- crystalline IrTc deposited on a-ZrO₂: ML-DFT-r2SCAN (remark: a learned potential made the glass; this method failed a lab check) effective work function 4.57 eV
- AlTa deposited on a-HfSiO₄, with 4.5 interfacial O atoms per nm²: ML-DFT-r2SCAN (remark: a learned potential made the glass; this method failed a lab check) effective work function 4.13 eV
- Al3Mn on amorphous ZrO2: ML-DFT-r2SCAN (remark: a learned potential made the glass; this method failed a lab check) effective work function 3.61 eV
- FePt deposited on a-HfO₂: ML-DFT-r2SCAN (remark: a learned potential made the glass; this method failed a lab check) effective work function 4.74 eV
- CaSc deposited on a-ZrO₂: ML-DFT-r2SCAN (remark: a learned potential made the glass; this method failed a lab check) effective work function 3.54 eV
- La₃Sc deposited on a-ZrO₂: ML-DFT-r2SCAN (remark: a learned potential made the glass; this method failed a lab check) effective work function 3.59 eV
- Ba₃In deposited on a-SiO₂: ML-DFT-r2SCAN (remark: a learned potential made the glass; this method failed a lab check) effective work function 2.79 eV
- AlCu deposited on a-HfSiO₄, with 7 interfacial O atoms per nm²: ML-DFT-r2SCAN (remark: a learned potential made the glass; this method failed a lab check) effective work function 4.18 eV
- Al₃La deposited on a-ZrO₂, with 2 interfacial O atoms per nm²: ML-DFT-r2SCAN (remark: a learned potential made the glass; this method failed a lab check) effective work function 3.63 eV
- crystalline Hf₃Ti deposited on a-ZrO₂, with 7 interfacial O atoms per nm²: ML-DFT-r2SCAN (remark: a learned potential made the glass; this method failed a lab check) effective work function 3.50 eV
- IrSi on amorphous HfSiO4: ML-DFT-r2SCAN (remark: a learned potential made the glass; this method failed a lab check) effective work function 4.54 eV
- Y₃Ag deposited on a-HfO₂, with 4.5 interfacial O atoms per nm²: ML-DFT-r2SCAN (remark: a learned potential made the glass; this method failed a lab check) effective work function 3.34 eV
- crystalline AuTc deposited on a-Al₂O₃, with 4.5 interfacial O atoms per nm²: ML-DFT-r2SCAN (remark: a learned potential made the glass; this method failed a lab check) effective work function 5.59 eV
- AlOs on amorphous HfO2: ML-DFT-r2SCAN (remark: a learned potential made the glass; this method failed a lab check) effective work function 3.75 eV
- RuW on amorphous HfO2 with 4.5 O/nm² between them: ML-DFT-r2SCAN (remark: a learned potential made the glass; this method failed a lab check) effective work function 4.58 eV
- SbTi deposited on a-ZrO₂: ML-DFT-r2SCAN (remark: a learned potential made the glass; this method failed a lab check) effective work function 3.92 eV
- largely disordered AlLu deposited on a-HfO₂, with 4.5 interfacial O atoms per nm²: ML-DFT-r2SCAN (remark: a learned potential made the glass; this method failed a lab check) effective work function 3.38 eV
- crystalline Al3Ta on amorphous Al2O3 with 4.5 O/nm² between them: ML-DFT-r2SCAN (remark: a learned potential made the glass; this method failed a lab check) effective work function 3.62 eV
- crystalline Pd₃Ir deposited on a-Al₂O₃: ML-DFT-r2SCAN (remark: a learned potential made the glass; this method failed a lab check) effective work function 5.26 eV
- crystalline Ag₃Mo deposited on a-ZrO₂: ML-DFT-r2SCAN (remark: a learned potential made the glass; this method failed a lab check) effective work function 4.06 eV
- crystalline TaC deposited on a-Al₂O₃: ML-DFT-r2SCAN (remark: a learned potential made the glass; this method failed a lab check) effective work function 3.80 eV
- crystalline Ru₃W deposited on a-HfSiO₄: ML-DFT-r2SCAN (remark: a learned potential made the glass; this method failed a lab check) effective work function 4.63 eV
- crystalline NbRhN2 on amorphous HfO2: ML-DFT-r2SCAN (remark: a learned potential made the glass; this method failed a lab check) effective work function 4.10 eV
- Ru₃Be deposited on a-ZrO₂: ML-DFT-r2SCAN (remark: a learned potential made the glass; this method failed a lab check) effective work function 4.37 eV